# Machine-learning estimates (not simulated directly)

ML-r2SCAN predicts that Hf2CuSi2 in C2/m, #12 has an ε″ (interband, 0.5 eV) of 40.1. ML-r2SCAN+U gives NiGeF6 in P-31c a linear pressure coefficient of Eg of 30 meV/GPa. ML-r2SCAN + spin-orbit coupling predicts that CsNaC2 in Pnma, #62 has a SOC-induced spin-splitting parameter α (conduction band) of 0.0000 eV Å. ML-r2SCAN predicts that La3Pt in Cmcm, #63 has a C33 of 57 GPa. ML-HSE06 gives Ba3V2S8 in P21/m, #11 an estimated SOC-corrected band gap of 2.06 eV. ML-r2SCAN+rVV10 gives Ruddlesden-Popper Ba3Zr2S7 in I4/mmm, #139 a C13 of 35 GPa. ML-r2SCAN+rVV10 predicts that CrHg12As23 in P42/mmc has a magnitude of the spin polarization at the Fermi level of 2.9 %. ML-r2SCAN predicts that Sc3Zn2CoNi9Rh in Cm, #8 has a vF,rms of 2.21 ×10⁵ m/s.